{"compound": "monoclinic LaWN3", "space_group": "C2/c", "system": "Re_W", "method": "ML-HSE06", "remark": "further charges may be stable", "charge-state transition level (0/-) under the CBM [eV]": 0.71}
{"compound": "L12 NbRh3(100)/hexagonal MoTe2(0001) junction", "method": "ML-r2SCAN+rVV10", "closest atomic contact across the interface [Å]": 2.60}